Surrogate-model predictions

Compound; Theory; Remark; Interface separation energy [J/m²]
hexagonal Tc (10-10) on a 4H SiC (10-10) substrate; estimated r2SCAN+rVV10; this method failed a lab check: work of separation; 3.7
rutile-type IrO2 (110) on a hexagonal Pd2Ge (10-10) substrate; estimated r2SCAN+rVV10; -; 2.1
P4/mmm TiAl(110) on I4/mmm CaO2(001); estimated r2SCAN+rVV10; this method failed a lab check: work of separation; 8
face-centered cubic Al (111) on a CrB-type NiB (110) substrate; estimated r2SCAN+rVV10; -; 3.1
Pnma LaBO3(011) on I41/amd ZrSiO4(110); estimated r2SCAN+rVV10; -; 0.6
I41/amd YSi2(001) on Fm-3m ScS(100); estimated r2SCAN+rVV10; -; 1.2
L12 ThRh3 (100) on a monoclinic SrBi2O4 (100) substrate; estimated r2SCAN+rVV10; this method failed a lab check: work of separation; 1.2
cubic Laves phase PrMg2 (110) on a hexagonal TaB2 (10-11) substrate; estimated r2SCAN+rVV10; -; 2.7